1. Ga2Ca3GeP2N4 in #2: ML-DD-r2SCANH with spin-orbit coupling predicted VBM–CBM gap 2.26 eV
2. Al0.875Ga0.125As0.875P0.125/Al0.5Ga0.5As0.8125P0.1875 on GaAs(001): ML-HSE06 with spin–orbit coupling (remark: this method failed a lab check) VBO (Al0.875Ga0.125As0.875P0.125 relative to Al0.5Ga0.5As0.8125P0.1875) -0.21 eV
3. InGd3S6 in #74, at a temperature of 300 K: ML-r2SCAN+rVV10 isotopically pure lattice thermal conductivity 3.13 W/(m·K)
4. Mg2KCsP2 in #99: ML-r2SCAN+rVV10 predicted VBM–CBM gap 1.83 eV
5. P4/nmm ThOS(001) on P42/mnm TiO2(110): ML-r2SCAN+rVV10 (remark: this method failed a lab check) work of separation (WoS) 0.51 J/m^2
6. cadmium metatantalate (CdTa2O6) in #146: ML-HSE06 ion-clamped dielectric constant 4.72
7. zirconium (Zr) in #194, dilute Ba solute: ML-r2SCAN enthalpy of dissolution of the solute from its elemental form 2.42 eV
8. YGeHf(151) surface in #63: ML-r2SCAN WF 3.30 eV
9. Td-MoTe2–ML GeS interface: ML-r2SCAN+rVV10 unrelaxed work of separation W_sep 0.31 J/m^2
10. GaInF6 in #2: ML-r2SCAN+U and HSE06 static dielectric constant 6.17
11. Ru9VNb2Sc6 in #99: ML-r2SCAN intraband plasma frequency 4.52 eV
12. Pb2PdO6 in Pnnm, (101) surface: ML-BEEF-vdW, on RPBE's structures BEEF-vdW carbon adsorption energy E_ads 2.65 eV
13. ZnPtLa3 in #12: ML-r2SCAN shear modulus G 14.7 GPa
14. Fe7ScHfGd2GeB3 in #191: ML-r2SCAN E_f -0.30 eV atom⁻¹
15. Ti3Y2Na2O10 in #139: ML-HSE06 predicted VBM–CBM gap 3.65 eV
16. In2SiF6 in #12: ML-r2SCAN and HSE06 static dielectric constant 18.0